Values estimated by a neural network for real and hypothetical materials (not simulated directly)

Crystal & Space group & Functional & Result \\
\hline
AlAsCdS & R3m & ML-r2SCAN+rVV10 & gap to the next-higher conduction band 1.10 eV \\
Co$_{6}$InTi$_{5}$ & P$\bar{3}$m1 & ML-DFT (r2SCAN) & spectral width of the hyperbolic regime 0.000 eV \\
AsHg$_{2}$O$_{7}$V & Cm & ML-DFT (r2SCAN) & m$_{e}$* (DOS) 0.82 mₑ \\
Cr$_{2}$InMnRh$_{8}$ & I4/mmm & ML-DFT (r2SCAN) & absolute spin polarisation at the Fermi level 0.4 % \\
F$_{6}$Ni$_{2}$Sr & P$\bar{3}$1m & ML-r2SCAN+U & valence-band density-of-states effective mass 18.8 mₑ \\
Co$_{3}$MgTi$_{2}$ & P4/mmm & ML-DFT (r2SCAN) & ε$_{2}$^inter(0.75 eV) 23.0 \\
Al$_{2}$MoV$_{5}$ & I4/mmm & ML-DFT (r2SCAN) & ε$_{2}$^inter(0.5 eV) 55 \\
Ag$_{3}$Ca$_{3}$Ga$_{8}$RhSc$_{3}$ & P3m1 & ML-DFT (r2SCAN) & L* value 79.1 \\